Neural-network predictions for known or invented materials:

ML-DFT (r2SCAN) run on tetragonal RuHfSc₄ (space group P4/mmm) finished: reflectance dip wavelength = 459 nm
ML-DFT (r2SCAN) run on hexagonal Ga₆Cu₃La₂ (space group P6̄2m) finished: reflectance dip wavelength = 567 nm
ML-DFT (r2SCAN) run on hexagonal Au₆Y₂Ba (space group P6/mmm) finished: reflectance dip wavelength = 441 nm
ML-r²SCAN+rVV10 run on Mg3SbSeO (space group P-6) finished: reflectance dip wavelength = 462 nm
ML-DFT (r2SCAN) run on tetragonal Pt₃ScLu₂ (space group P4/mmm) finished: reflectance dip wavelength = 405 nm
ML-DFT (r2SCAN) run on tetragonal Sr₂Sc₁₂Ti₃Fe₁₇As₄Pd₂ (space group P4mm) finished: reflectance dip wavelength = 482 nm
ML-DFT (r2SCAN) run on orthorhombic NiLa₂Si₃ (space group Fmmm) finished: reflectance dip wavelength = 500 nm
ML-DFT (r2SCAN) run on tetragonal Rh₄NiCu₅ (space group P4/mmm) finished: reflectance dip wavelength = 470 nm